Estimated by a model fitted to DFT

ML-predicted r2SCAN+rVV10 predicts that a bcc Mo(100)/HfO$_2$(010) [Pbca] stack (remark: this method failed a lab check: work of separation) has a work of separation of 2.53 J/m².
ML-predicted r2SCAN+rVV10 predicts that a fcc Co(111)/TiO$_2$(110) [P4$_2$/mnm] stack (remark: this method failed a lab check: work of separation) has a work of separation of 1.29 J/m².